Estimates, from a fitted model

Columns: ML-estimated atomic volume [Å³]; ML-estimated heat of formation [eV per atom]; ML-estimated compression modulus [GPa]; ML-estimated room-temperature thermal conductivity [W/m·K]; ML-estimated Debye temperature [K]
CuLuS<sub>2</sub>O<sub>8</sub>: 12.3, -2.01, 64, 2.44, 367
Ba<sub>3</sub>Gd<sub>2</sub>As<sub>4</sub>S<sub>16</sub> [Pbcn, orthorhombic]: 26, -1.17, 32.7, 0.94, 223
Zr4H9Pd2: 9.4, -0.55, 118, 15.1, 371
PrGe2Pd: 20, -0.86, 100, 15.0, 289
Sm<sub>2</sub>Na<sub>2</sub>B<sub>2</sub>TeO<sub>10</sub>: 12.3, -2.69, 107, 1.77, 439
AgYSe<sub>2</sub>: 25, -1.39, 54, 1.00, 215
CaBiBrO<sub>2</sub>: 20, -2.10, 44.8, 1.52, 217
SeBr3: 32, -0.26, 9.3, 0.84, 120
EuAsH5NO7 [P-1]: 10.7, -1.50, 41.0, 2.07, 322
KAlCu2Br2O3: 19.7, -1.67, 29.5, 2.41, 226
MnP<sub>3</sub>H<sub>9</sub>S<sub>2</sub>O<sub>2</sub>: 13.2, -0.54, 16.4, 1.59, 276
Br<sub>6</sub>H<sub>4</sub>MnO<sub>2</sub>Ru: 20, -0.85, 13.5, 1.08, 156
KSn2C2O6F: 15.1, -1.73, 31.8, 1.40, 276
AsOsO: 13.3, -0.70, 217, 14.4, 445
Sr2BeW0.2Mo0.8O6: 11.6, -2.87, 146, 3.03, 465
PbNa<sub>3</sub>Cl<sub>5</sub>: 25, -1.75, 20.7, 0.76, 205